Machine-learning estimates, not calculations

Os(0001) on GaN(11−20); surrogate r²SCAN+rVV10 (remark: this method failed its lab check); work of separation W_sep: 2.56 J/m²
Cmcm YSi(111) on Fd-3m Ge(111); surrogate r²SCAN+rVV10 (remark: this method failed a lab check: work of separation); work of separation W_sep: 2.01 J/m²
Pm-3m MgAg(110) on P42/nmc HfO2(001); surrogate r²SCAN+rVV10 (remark: this method failed a lab check: work of separation); work of separation W_sep: 1.08 J/m²
TaIr3(111)/ScRh3(110) junction; surrogate r²SCAN+rVV10; work of separation W_sep: 4.53 J/m²
V2O5(001)/WS2(0001) junction; surrogate r²SCAN+rVV10; work of separation W_sep: 0.21 J/m²
CsPbF3(110)/CaIr2P2(10-10) junction; surrogate r²SCAN+rVV10; work of separation W_sep: 0.95 J/m²
Im-3m Ta(110) on Fm-3m CoSi2(110); surrogate r²SCAN+rVV10; work of separation W_sep: 4.73 J/m²
TbHg(110)/InTaO4(110) junction; surrogate r²SCAN+rVV10 (remark: this method failed a lab check: work of separation); work of separation W_sep: 2.72 J/m²
ZrSi2(001)/NbGa3(001) junction; surrogate r²SCAN+rVV10; work of separation W_sep: 3.03 J/m²
SrHg(100)/Ir2Si(010) junction; surrogate r²SCAN+rVV10; work of separation W_sep: 2.64 J/m²
I41/amd Mo2N(001) on F-43m YNiBi(100); surrogate r²SCAN+rVV10 (remark: this method failed a lab check: work of separation); work of separation W_sep: 2.2 J/m²
Immm Nb3B4(001) on P63/mmc BaNiO3(10-10); surrogate r²SCAN+rVV10 (remark: this method failed a lab check: work of separation); work of separation W_sep: 3 J/m²
Ag(111) on Nb2O5(100); surrogate r²SCAN+rVV10 (remark: this method failed a lab check: a work of adhesion's change between two substrates); work of separation W_sep: 0.75 J/m²
FeNi(100)/Cu15Si4(110) junction; surrogate r²SCAN+rVV10; work of separation W_sep: 3.74 J/m²
P63/mmc Be(10-10) on I41/amd ScVO4(101); surrogate r²SCAN+rVV10 (remark: this method failed a lab check: work of separation); work of separation W_sep: 1.39 J/m²
Nb2C(011)/monoclinic Al2O3(100) junction; surrogate r²SCAN+rVV10 (remark: this method failed a lab check: work of separation); work of separation W_sep: 0.98 J/m²
LaRu2(100)/Cu3Au(100) junction; surrogate r²SCAN+rVV10; work of separation W_sep: 3.41 J/m²
YMg(100)/TiB2(10-11) junction; surrogate r²SCAN+rVV10; work of separation W_sep: 2.8 J/m²
NdGa2(0001)/TiSi2(010) (Cmcm) junction; surrogate r²SCAN+rVV10; work of separation W_sep: 3.14 J/m²
Nb(110)/Ti3Al(20-21) junction; surrogate r²SCAN+rVV10; work of separation W_sep: 4 J/m²
CoAl(110) on polar orthorhombic hafnia-structured ZrO2(100); surrogate r²SCAN+rVV10 (remark: this method failed a lab check: a work of adhesion's change between two substrates); work of separation W_sep: 1.51 J/m²
Cmcm ZrSi2(001) on C2/m In2Ge2O7(110); surrogate r²SCAN+rVV10 (remark: this method failed a lab check: work of separation); work of separation W_sep: 1.9 J/m²
Pt3Ge(101)/ZrMo2(111) junction; surrogate r²SCAN+rVV10; work of separation W_sep: 5.4 J/m²
NdSF(001)/Ca2SnO4(010) junction; surrogate r²SCAN+rVV10; work of separation W_sep: 1.04 J/m²
AuSn(0001)/Ta(110) junction; surrogate r²SCAN+rVV10; work of separation W_sep: 3.57 J/m²
P42/mnm IrO2(110) on Fm-3m Cu(110); surrogate r²SCAN+rVV10; work of separation W_sep: 2.36 J/m²
P63/mmc TiSe(10-10) on Pnnm PtO2(010); surrogate r²SCAN+rVV10 (remark: this method failed a lab check: work of separation); work of separation W_sep: 3.34 J/m²
cubic TaN(100)/Mg2Ge(110) junction; surrogate r²SCAN+rVV10 (remark: this method failed a lab check: work of separation); work of separation W_sep: 1.49 J/m²
Zr2Ni(110)/Sr2Si(100) junction; surrogate r²SCAN+rVV10 (remark: this method failed a lab check: work of separation); work of separation W_sep: 1.84 J/m²
Zr3Te(110)/TbAs(100) junction; surrogate r²SCAN+rVV10; work of separation W_sep: 2.53 J/m²
P63/mmc Cr2AlC(0001) on R-3m RbTmO2(0001); surrogate r²SCAN+rVV10 (remark: this method failed a lab check: work of separation); work of separation W_sep: 0.5 J/m²
Ti2GaN(0001)/GdSb(100) junction; surrogate r²SCAN+rVV10; work of separation W_sep: 2.81 J/m²